compound & space group & method & universal anisotropy index A^U \\
\hline
orthorhombic MoN3Tm & Pmc21 & ML-r2SCAN & 0.86 \\